Surrogate-model predictions for possibly hypothetical materials:

Crystal  Symmetry  Case  Theory  Phonon frequency at which cumulative κ<sub>lat</sub> reaches 50% of the total [cm^-1]
Ba2ScSbO6  P21/c  at 300 K  ML-r²SCAN  64
Ti(TeO<sub>3</sub>)<sub>2</sub>  #111  calculated at 300 K  ML-r2SCAN+rVV10  55